Rough figures, taken from calculations and perturbed at random

monoclinic HfO2 (space group P21/c), indium–aluminum defect pair (InHf–AlHf) | approximate HSE | binding energy (positive if they attract) (Fermi level at mid-gap): -0.1 eV